# Estimates from a network trained on simulations for materials that may not exist

crystal	symmetry	theory	remark	result
orthorhombic In24V2O41	P222	ML-hybrid DFT (HSE06)	-	predicted band gap E_g 2.58 eV
a-SnO2-SiO2-ZnO (26 mol% SiO2 and 25 mol% ZnO, balance SnO2)	-	ML-r2SCAN+rVV10	a learned potential made the glass	formation energy per atom (E_form) -2.03 eV atom⁻¹
In0.4375Ga0.5625As/In0.3125Ga0.6875Sb heterojunction, coherently strained to (001)-oriented InAs	-	ML-HSE06 with spin–orbit coupling	this method failed a lab check	valence band offset of the first layer with respect to the second layer -0.54 eV
Sr21La26Co5Sb22	C2	ML-DFT (r2SCAN)	-	heat of formation -0.94 eV atom⁻¹